Neural-network predictions for known or invented materials (not simulated directly).

| Compound | Functional | Remark | Total dielectric constant (electronic + ionic) |
|---|---|---|---|
| non-crystalline (SiO2)0.8(MgO)0.147(Lu2O3)0.053 | ML-r²SCAN | a learned potential made the glass | 5.48 |
| amorphous Lu76Ti24 oxide | ML-r²SCAN | a learned potential made the glass | 17.6 |
| non-crystalline (TiO2)0.69(SiO2)0.31 | ML-r²SCAN | a learned potential made the glass | 15.2 |
| amorphous Ge11S72Te17 | ML-r²SCAN | a learned potential made the glass | 8.7 |
| non-crystalline (SiO2)0.649(Nb2O5)0.264(Ta2O5)0.088 | ML-r²SCAN | a learned potential made the glass | 9.8 |
| non-crystalline (Nb2O5)0.541(Al2O3)0.144(Y2O3)0.117(SiO2)0.198 | ML-r²SCAN | a learned potential made the glass | 16.5 |
| non-crystalline (SiO2)0.895(In2O3)0.066(B2O3)0.039 | ML-r²SCAN | a learned potential made the glass | 4.68 |
| non-crystalline Sn0.94Y0.06O1.047N0.615 | ML-r²SCAN | a learned potential made the glass | 20.8 |
| non-crystalline Ge24As13Se24S39 (at.%) | ML-r²SCAN | a learned potential made the glass | 7.5 |
| amorphous Zr40Mo33Hf27 oxynitride with 11% N | ML-r²SCAN | a learned potential made the glass | 20.4 |
| non-crystalline (In2O3)0.366(ZnO)0.451(GeO2)0.141(Ga2O3)0.042 | ML-r²SCAN | a learned potential made the glass | 14.3 |
| non-crystalline Ti53N42O5 (at.%, ρ = 2.788 g/cm³) | ML-r²SCAN | a learned potential made the glass | 18.3 |
| non-crystalline Si0.78Ti0.13La0.09O0.325N1.087 | ML-r²SCAN | a learned potential made the glass | 11.7 |
| non-crystalline (HfO2)0.742(Y2O3)0.22(Lu2O3)0.038 | ML-r²SCAN | a learned potential made the glass | 19.0 |
| amorphous Si70N30 at 2.607 g/cm³ | ML-r²SCAN | a learned potential made the glass | 14.6 |
| amorphous Al46Hf35Si10Nb9 oxide | ML-r²SCAN | a learned potential made the glass | 12.6 |
| non-crystalline Si0.91Ca0.09O1.273N0.424 | ML-r²SCAN | a learned potential made the glass | 5.78 |
| non-crystalline (Ga2O3)0.291(SnO2)0.582(In2O3)0.128 | ML-r²SCAN | a learned potential made the glass | 13.9 |
| non-crystalline In16Sc12Se52S20 (at.%) | ML-r²SCAN | a learned potential made the glass | 16.1 |
| amorphous Ti58Zr42 oxynitride with 25% N | ML-r²SCAN | a learned potential made the glass | 31.0 |
| amorphous W46La45Si9 oxide | ML-r²SCAN | a learned potential made the glass | 14.6 |
| non-crystalline (ZrO2)0.862(Al2O3)0.083(Sc2O3)0.022(HfO2)0.033 | ML-r²SCAN | a learned potential made the glass | 21.6 |
| amorphous Pt75Hf25 at 2.301 g/cm³ | ML-r²SCAN | a learned potential made the glass | 17.3 |
| non-crystalline (B2O3)0.266(SiO2)0.494(TiO2)0.241 | ML-r²SCAN | a learned potential made the glass | 5.12 |
| non-crystalline La50H50 (at.%, ρ = 2.102 g/cm³) | ML-r²SCAN | a learned potential made the glass | 16.0 |
| non-crystalline Si0.9Al0.1O0.339N1.074 | ML-r²SCAN | a learned potential made the glass | 7.9 |
| non-crystalline Sb11Te16Se73 (at.%) | ML-r²SCAN | a learned potential made the glass | 18.0 |
| amorphous Zr79Ba12N5Si4 oxide | ML-r²SCAN | a learned potential made the glass | 20.6 |
| non-crystalline (Al2O3)0.579(Sc2O3)0.29(HfO2)0.093(SiO2)0.037 | ML-r²SCAN | a learned potential made the glass | 12.2 |
| non-crystalline (Al2O3)0.305(In2O3)0.258(SiO2)0.25(ZnO)0.188 | ML-r²SCAN | a learned potential made the glass | 10.4 |
| non-crystalline (ZnO)0.573(SiO2)0.346(Al2O3)0.081 | ML-r²SCAN | a learned potential made the glass | 8.6 |
| amorphous Al58Si20Co12Hf10 oxide | ML-r²SCAN | a learned potential made the glass | 8.8 |